{"formula": "largely disordered AlAu gate on a-Al2O3", "xc": "ML-r²SCAN", "remark": "a learned potential made the glass", "unrelaxed W_sep [J m⁻²]": 1.92}
{"formula": "V3Al gate on a-ZrO2", "xc": "ML-r²SCAN", "remark": "a learned potential made the glass", "unrelaxed W_sep [J m⁻²]": 2.94}
{"formula": "IrSi3 gate on a-HfO2", "xc": "ML-r²SCAN", "remark": "a learned potential made the glass", "unrelaxed W_sep [J m⁻²]": 2.16}
{"formula": "crystalline WTi on amorphous Al2O3", "xc": "ML-r²SCAN", "remark": "a learned potential made the glass", "unrelaxed W_sep [J m⁻²]": 3.65}
{"formula": "TaSi3 gate on a-SiO2", "xc": "ML-r²SCAN", "remark": "a learned potential made the glass", "unrelaxed W_sep [J m⁻²]": 0.55}
{"formula": "Mo3Al on amorphous Al2O3", "xc": "ML-r²SCAN", "remark": "a learned potential made the glass", "unrelaxed W_sep [J m⁻²]": 1.79}
{"formula": "crystalline TaZrN2 gate on a-Al2O3", "xc": "ML-r²SCAN", "remark": "a learned potential made the glass", "unrelaxed W_sep [J m⁻²]": 1.06}
{"formula": "crystalline Pt3Ru on amorphous SiO2", "xc": "ML-r²SCAN", "remark": "a learned potential made the glass", "unrelaxed W_sep [J m⁻²]": 0.55}